Surrogate-model predictions

compound  symmetry  system  theory  remark  result
4H-SiC  P63mc  S on Si's site next to interstitial N  ML-HSE  -  association energy for neutral pair from neutral constituents (positive if bound) 2.15 eV
ordered Hf0.5Zr0.5O2  Pc  defect pair of In at the Hf position and Ba at the Zr position, an ordered alloy  surrogate HSE  -  association energy for (Ba_Zr-In_Hf)⁰ formed from Ba_Zr¹⁺ + In_Hf¹⁻ (positive if bound) 0.68 eV
wurtzite gallium nitride  P63mc  defect pair of an interstitial F atom and Cu at the Ga position  ML-estimated HSE  -  association energy for (Cu_Ga-F_i)²⁻ formed from Cu_Ga¹⁻ + F_i¹⁻ (positive if bound) -0.02 eV
bulk 2H-tungsten diselenide  -  interstitial Br (Br_i) diffusion, 3+ charge state  ML-HSE  -  migration barrier 1.3 eV
cubic gallium antimonide  -  defect pair of a vacant Ga site and La at the Ga position  ML-predicted HSE  shallow levels aren't counted  (2-/3-) defect level above the top of the valence band 0.46 eV
beta-Si3N4  P63/m  vacancy of N next to interstitial K  ML-estimated HSE  shallow levels aren't counted  (2+/1+) defect level above the top of the valence band 1.91 eV
baddeleyite-type hafnia  -  defect pair of an interstitial Ni atom and Cd at the Hf position  ML-estimated HSE  -  association energy for (Cd_Hf-Ni_i)¹⁻ formed from Cd_Hf²⁻ + Ni_i¹⁺ (positive if bound) 1.13 eV
InGaZnO4  P2/m  K on In's site next to a vacancy of Ga, an ordered alloy  ML-predicted HSE  shallow levels aren't counted  (0/1-) defect level above the top of the valence band 1.25 eV
w-aluminum nitride  -  defect pair of Zr at the Al position and As at the N position  ML-predicted HSE  shallow levels aren't counted  (4+/3+) defect level above the top of the valence band 0.14 eV
TiO2  I41/amd  Ga migration by the interstitial mechanism, anatase, charge +1  surrogate HSE  -  migration barrier 0.98 eV
diamond cubic Si  Fd-3m  interstitial C next to interstitial Fe  ML-predicted HSE  -  association energy for (C_i-Fe_i)¹⁺ formed from C_i⁰ + Fe_i¹⁺ (positive if bound) 1.09 eV
cubic yttria  -  defect pair of an interstitial F atom and Nb at the Y position  ML-predicted HSE  -  association energy for (Nb_Y-F_i)¹⁻ formed from Nb_Y⁰ + F_i¹⁻ (positive if bound) 0.23 eV
zinc-blende ZnS  F-43m  defect pair of Si at the Zn position and Sb at the Zn position  ML-predicted HSE  shallow levels aren't counted  (1+/1-) defect level below the bottom of the conduction band 0.65 eV
α-quartz SiO2  P3221  Hf on Si's site next to Se on O's site  ML-HSE  -  association energy for (Hf_Si-Se_O)⁴⁺ formed from Hf_Si⁰ + Se_O²⁺ + 2 h⁺ (positive if bound) 2.37 eV
zinc-blende gallium phosphide  -  defect pair of Sc at the Ga position and Sc at the Ga position  ML-predicted HSE  -  association energy for Fermi level at the valence band maximum (positive if bound) 0.02 eV
zinc-blende InP  F-43m  Ag on In's site next to Se on P's site  ML-estimated HSE  -  association energy for (Ag_In-Se_P)¹⁻ formed from Ag_In²⁻ + Se_P¹⁺ (positive if bound) 0.89 eV